Machine-learning estimates, not calculations

| Formula | Functional | Remark | Work of separation W_sep [J/m^2] |
|---|---|---|---|
| film of Mn₅Ge₃(101̄0) on HfIr₃(111) | surrogate r²SCAN+rVV10 | - | 3.72 |
| film of molybdenum phosphide (101̄0) on dicobalt boride (101) | surrogate r²SCAN+rVV10 | - | 3.75 |
| film of nickel antimonide (101̄1) on tin(IV) fluoride (001) | surrogate r²SCAN+rVV10 | this method failed a lab check: work of separation | 0.59 |
| Cmcm YGe(010) on Pm-3m Ba3SnO(111) | surrogate r²SCAN+rVV10 | - | 1.38 |